NaAgUS3 [Cmcm] by ML-r²SCAN → electron effective mass m* 4.6 mₑ
Y2CuPdO6 [P21/c] by ML-r2SCAN+U → electron effective mass m* 2.60 mₑ
TlMnInCl₄ [No. 11] by ML-r2SCAN+U+rVV10 → electron effective mass m* 0.94 mₑ
Zn3Cu2Si7P6N6 [P3] by ML-r2SCAN, without spin-orbit coupling, over all directions → electron effective mass m* 0.48 mₑ
CoPTe [No. 61] by ML-r²SCAN → electron effective mass m* 1.18 mₑ
Li₂Nb₄O₁₁ [No. 15] by ML-r²SCAN → electron effective mass m* 1.77 mₑ
Cu3Ge4O10(OH)2 [P21/m] by ML-r2SCAN+U → electron effective mass m* 7.6 mₑ
KRb₂Na₃Zn₉O₁₂ [No. 4] by ML-r²SCAN → electron effective mass m* 0.31 mₑ
K2ZnCl4 [Pnma] by ML-r2SCAN+rVV10 → electron effective mass m* 0.49 mₑ
CdSnAsP [No. 9] by ML-r2SCAN+rVV10 → electron effective mass m* 0.053 mₑ
BaSrSeO₄ [No. 1] by ML-r2SCAN+U → electron effective mass m* 1.82 mₑ
BiIn₃Te₆ [No. 14] by ML-r2SCAN+rVV10 → electron effective mass m* 0.41 mₑ
Sb(SBN)F [No. 62] by ML-r2SCAN+rVV10 → electron effective mass m* 0.55 mₑ
FeZr₆Cl₁₄ [No. 64] by ML-r2SCAN+rVV10 → electron effective mass m* 14.1 mₑ
InSiSbO₆ [No. 102] by ML-r2SCAN+U → electron effective mass m* 0.30 mₑ
LiC₁₀NF₁₄ [No. 2] by ML-r2SCAN+rVV10 → electron effective mass m* 4.0 mₑ